Properties predicted by machine learning for known or invented materials (not simulated directly)

Crystal & Symmetry & Case & Method & Result \\
\hline
Ba3Ni8B6Ir9Pt10 & P6/mmm & - & ML-r2SCAN meta-GGA & cell volume per atom 15 Å³ per atom \\
Pm-3n V3Sb(100) on F-43m NbFeSb(110), fit 2 & - & - & ML-r2SCAN+rVV10 & minimum interfacial distance 2.4 Å \\
Lu5 Se8 Tm3 & R-3m & - & ML-r2SCAN meta-GGA & reflectance at the local minimum of the reflection spectrum 10 % \\
Ag3 Ba10 Sb4 & I4/mmm & - & ML-r2SCAN+rVV10 & ε2 at 2 eV excluding the intraband (Drude) term 6.3 \\
Au1 N1 Sb1 Sr4 & Cmcm & - & ML-r2SCAN meta-GGA & ε2 at 1.5 eV excluding the intraband (Drude) term 3.7 \\
Ba2 Ge1 O5 Sn1 & R-3 & neutral barium monovacancy, under barium-rich conditions & ML-r2SCAN meta-GGA & unrelaxed formation energy E_f 8 eV \\
Cu1 V1 Zn1 & I4mm & - & ML-r2SCAN meta-GGA & product of resistivity and electron mean free path along the least favourable axis 21 ×10⁻¹⁶ Ω m² \\
B2 Ru5 Sb1 Zr2 & P4/mbm & - & ML-r2SCAN meta-GGA & reflectance at a wavelength of 450 nm 51 % \\
Ca2 Te6 Tl3 U1 & C2/m & - & ML-r2SCAN+rVV10 & largest spin magnetic moment in an atom-centered sphere 1.9 Bohr magnetons \\
interface of Hg0.0625Zn0.9375S0.875Se0.125 with Zn0.75Mg0.25S0.5Se0.5, pseudomorphic on MgS(001) & - & - & ML-HSE06 with spin–orbit coupling & predicted band gap of the second layer 2.9 eV \\
Br8 O8 Pa3 Pt1 & P-1 & - & ML-r2SCAN+rVV10 & energy offset between the first and second valence bands 0.17 eV \\
Ge1 Ni5 & C2/m & - & ML-r2SCAN meta-GGA & Fermi-surface rms average of vF 2.8 ×10⁵ m/s \\
As11 Li1 Mg1 Si6 Zn3 & P1 & - & ML-r2SCAN meta-GGA & effective hole mass for density of states calculations 0.7 m_e \\
CuV2Ge2O10 & P-1 & - & ML-r2SCAN+U & formation energy per atom including spin-orbit coupling -2.0 eV atom⁻¹ \\
Bi2 Cu1 Ir1 O6 & P-1 & - & ML-r2SCAN+U & CIE L* 53 \\
Ba4 In6 O13 & Iba2 & - & ML-HSE06 hybrid DFT & magnetization M 0.00 μB/atom \\